ML-r2SCAN+rVV10 predicts that the NiTe$_2$–GaS monolayer interface has a work of adhesion W$_{adh}$ for rigid separation of 0.24 J/m². ML-r2SCAN+rVV10 predicts that the Re(10$\bar{1}$0)–antimonene monolayer interface has a work of adhesion W$_{adh}$ for rigid separation of 3.23 J/m². ML-r2SCAN+rVV10 predicts that monolayer MoSSe (Se side down) on Pb(100) has a work of adhesion W$_{adh}$ for rigid separation of 0.38 J/m². ML-r2SCAN+rVV10 predicts that the Sn(101)–PdSe$_2$ monolayer interface has a work of adhesion W$_{adh}$ for rigid separation of 0.57 J/m². ML-r2SCAN+rVV10 gives the In(101)–MoTe$_2$ monolayer interface a work of adhesion W$_{adh}$ for rigid separation of 0.45 J/m². ML-r2SCAN+rVV10 gives the Cd(0001)–α-In$_2$Se$_3$ monolayer (tetrahedral In down) interface a work of adhesion W$_{adh}$ for rigid separation of 0.36 J/m². ML-r2SCAN+rVV10 predicts that the VN(100)–PdSe$_2$ monolayer interface has a work of adhesion W$_{adh}$ for rigid separation of 0.94 J/m². ML-r2SCAN+rVV10 predicts that the Zn(0001)–ZrS$_3$ monolayer interface has a work of adhesion W$_{adh}$ for rigid separation of 0.42 J/m². ML-r2SCAN+rVV10 gives monolayer BiOI on Rh(110) a work of adhesion W$_{adh}$ for rigid separation of 1.05 J/m². ML-r2SCAN+rVV10 gives monolayer ZrNCl on In(001) a work of adhesion W$_{adh}$ for rigid separation of 0.29 J/m². ML-r2SCAN+rVV10 gives the Ir(111)–MoSi$_2$N$_4$ monolayer interface a work of adhesion W$_{adh}$ for rigid separation of 0.50 J/m². ML-r2SCAN+rVV10 predicts that the NbSe$_2$–ZrS$_3$ monolayer interface has a work of adhesion W$_{adh}$ for rigid separation of 0.27 J/m². ML-r2SCAN+rVV10 gives the Ag(100)–ZrS$_3$ monolayer interface a work of adhesion W$_{adh}$ for rigid separation of 0.77 J/m². ML-r2SCAN+rVV10 gives the TiN(110)–GaSe monolayer interface a work of adhesion W$_{adh}$ for rigid separation of 1.57 J/m². ML-r2SCAN+rVV10 gives the Ta$_2$Se–MoSSe monolayer (Se side down) interface a work of adhesion W$_{adh}$ for rigid separation of 0.34 J/m². ML-r2SCAN+rVV10 gives the ZrSiTe–BiOCl monolayer interface a work of adhesion W$_{adh}$ for rigid separation of 0.20 J/m². ML-r2SCAN+rVV10 predicts that monolayer PdS2 on NbN(100) has a work of adhesion W$_{adh}$ for rigid separation of 2.51 J/m². ML-r2SCAN+rVV10 gives the ZrC(100)–BiOI monolayer interface a work of adhesion W$_{adh}$ for rigid separation of 0.38 J/m². ML-r2SCAN+rVV10 predicts that monolayer antimonene on IrO2(110) has a work of adhesion W$_{adh}$ for rigid separation of 2.43 J/m². ML-r2SCAN+rVV10 gives the Pb(111)–WSi$_2$N$_4$ monolayer interface a work of adhesion W$_{adh}$ for rigid separation of 0.31 J/m². ML-r2SCAN+rVV10 predicts that monolayer arsenene on Mo(111) has a work of adhesion W$_{adh}$ for rigid separation of 4.41 J/m². ML-r2SCAN+rVV10 predicts that the Cd(0001)–MoSi$_2$N$_4$ monolayer interface has a work of adhesion W$_{adh}$ for rigid separation of 0.35 J/m². ML-r2SCAN+rVV10 predicts that the Sb(0001)–SnSe monolayer interface has a work of adhesion W$_{adh}$ for rigid separation of 0.37 J/m². ML-r2SCAN+rVV10 gives the As(0001)–Sb$_2$Te$_3$ monolayer interface a work of adhesion W$_{adh}$ for rigid separation of 0.29 J/m².